ML estimates for real and hypothetical materials (not calculations).

We ran ML-r2SCAN+rVV10 on Rb2Ni3Te4 (Fmmm) and found that its effective mass of electrons is 0.73 m_0. When PbGe3O8 (Immm) is calculated with ML-HSE06 with spin-orbit coupling where it matters, over all directions, the effective mass of electrons is 0.231 m_0. We ran ML-r2SCAN+U+rVV10 on Co3Si2Se5(SeH)4 (P31m) and found that its effective mass of electrons is 1.13 m_0. We ran ML-r2SCAN on Li2Ca7Al2Te2N6 (P-1) and found that its effective mass of electrons is 0.74 m_0. When KNi2S3 (R-3m) is calculated with ML-r2SCAN, the effective mass of electrons is 0.55 m_0. We ran ML-r2SCAN on SrMgO2 (P3121) and found that its effective mass of electrons is 0.43 m_0. When Ti5SnO8 (C2) is calculated with ML-r2SCAN+U, the effective mass of electrons is 3.0 m_0. When In3CrO6 (R3) is calculated with ML-r2SCAN+U, the effective mass of electrons is 0.273 m_0. When Be2(BO3)F (R32) is calculated with ML-r2SCAN, the effective mass of electrons is 0.62 m_0. We ran ML-r2SCAN+rVV10 on C6H15SIn (P31c) and found that its effective mass of electrons is 1.00 m_0. When RbInBr2F2 (P4/mmm) is calculated with ML-r2SCAN+rVV10, the effective mass of electrons is 0.41 m_0. When Ca3Mg3P2N2 (I-4m2) is calculated with ML-r2SCAN, without spin-orbit coupling, over all directions, the effective mass of electrons is 0.44 m_0.